ML estimates for possibly hypothetical materials

At the ML-DFT-LDA level, a (11-20) slab of Ge4HfRh6 (space group P-6m2) shows an E_surf of 2.11 J m⁻².

At the ML-DFT (r2SCAN) level, a (001) slab of Br24Cs16GeHg7I8 (space group Cm) shows an E_surf of 0.08 J m⁻².

According to ML-DFT-LDA, a (010) slab of C2HfSi3Ti8 (space group Pnc2) has an E_surf of 2.44 J m⁻².

According to ML-r2SCAN+rVV10, a (321) slab of Cu (space group P4_132) has an E_surf of 2.02 J m⁻².

At the ML-r2SCAN+rVV10 level, a (110) slab of CsI3Sr (space group Pnma) shows an E_surf of 0.25 J m⁻².

At the ML-r2SCAN+rVV10 level, a (001) slab of Cu2Mo3 (space group I4/mmm) shows an E_surf of 2.46 J m⁻².

At the ML-r2SCAN+rVV10 level, a (111) slab of Bi3Te (space group Pmm2) shows an E_surf of 0.38 J m⁻².

At the ML-DFT (r2SCAN) level, the (111) surface of Sr8Ru7 (space group P213) shows an E_surf of 0.61 J m⁻².

According to ML-r2SCAN+rVV10, a (015) slab of ordered FeOI0.75Cl0.25 (space group Amm2) has an E_surf of 0.32 J m⁻².

According to ML-r2SCAN+U+rVV10, the (001) surface of Na2Cu(SeO4)2 (space group P-1) has an E_surf of 0.30 J m⁻².

At the ML-DFT (r2SCAN) level, a (11-23) slab of BiTe2Tl (space group R-3m) shows an E_surf of 0.25 J m⁻².

According to ML-DFT (r2SCAN), a (001) slab of Bi2BrDyO4 (space group P4/mmm) has an E_surf of 0.37 J m⁻².

According to ML-DFT (r2SCAN), the (001) surface of CaIn2O4 (space group Pnma) has an E_surf of 1.16 J m⁻².

According to ML-DFT (r2SCAN), a (10-1) slab of C2Ti2Zr (space group C2/m) has an E_surf of 1.98 J m⁻².

According to ML-DFT (r2SCAN), the (001) surface of Ca6O (space group Cmcm) has an E_surf of 0.50 J m⁻².

According to ML-DFT (r2SCAN), the (011) surface of Nb3C2 (space group Fddd) has an E_surf of 2.57 J m⁻².